Rough figures, taken from calculations and perturbed at random

| Formula | Symmetry | Case | Theory | Remark | Result |
|---|---|---|---|---|---|
| bixbyite In2O3 | Ia-3, #206 | pair made of a Si-for-In substitution and a C-for-O substitution (Si_In–C_O) | approximate HSE06 | C_O–Si_In(+3) has rearranged away from the named sites; at or just beyond a band edge in HSE06 | (3+/0) level relative to the valence band maximum 2.47 eV |
| fcc Ag | - | migration of the Mg_Ag–V_Ag pair | approximate r²SCAN | - | Em (3D) 0.55 eV |